Predictions of a model fitted to DFT for materials that may not exist (not simulated directly):

ML-r2SCAN and r2SCAN+rVV10 run on hafnium tungsten oxide HfW2O8 (P-3m1) finished: electronic permittivity = 3.50
ML-DFT (r2SCAN) run on ordered In0.5Ga3.5As2O9 (Pbam) finished: electronic permittivity = 3.71
ML-DFT (r2SCAN) run on CaSe2O5 (P-1) finished: electronic permittivity = 3.24
ML-DFT (r2SCAN) run on Sr4W3TeO16 (P-4) finished: electronic permittivity by r2SCAN = 3.43
ML-hybrid DFT (HSE06) run on barium lanthanum scandium sulfide Ba2LaScS5 (Cmc2_1) finished: electronic permittivity = 5.17
ML-hybrid DFT (HSE06) run on EuHCl (P4/nmm) finished: electronic permittivity = 3.97
ML-DFT (r2SCAN) run on FeK2SiO4 (P2_1/c) finished: electronic permittivity = 2.89
ML-r2SCANh run on barium yttrium cobalt oxide Ba4YCo2O9 (P-1) finished: electronic permittivity = 4.48
ML-DFT (r2SCAN) run on Rb3SiF7 (P4/mbm) finished: electronic permittivity = 2.01
ML-HSE06, on the structure from r2SCAN+U run on FeSeO4 (P2/c) finished: electronic permittivity = 4.43
ML-DFT (r2SCAN) run on AlScTeO6 (P4_2nm) finished: electronic permittivity by r2SCAN = 3.92
ML-hybrid DFT (HSE06) run on Al8AgAsS11 (F-43m) finished: electronic permittivity = 5.58
ML-DFT (r2SCAN) run on Ca4N2S (Cmcm) finished: electronic permittivity = 5.64
ML-hybrid DFT (HSE06) run on Rb2LiYCl6 (Fm-3m) finished: electronic permittivity = 2.72
ML-r2SCANh run on silver gallium selenide AgGaSe2 (I-42d) finished: electronic permittivity = 7.07
ML-DFT (r2SCAN) run on GaGeSiP (Pmc2_1) finished: electronic permittivity = 11.6